ML-HSE06+SOC predicts that Si0.625Ge0.25Sn0.125/Si1−xGex (x = 0.15625), pseudomorphic on Ge(001) (remark: this method failed a lab check) has a conduction band step from Si0.625Ge0.25Sn0.125 to Si0.84375Ge0.15625 of -0.36 eV.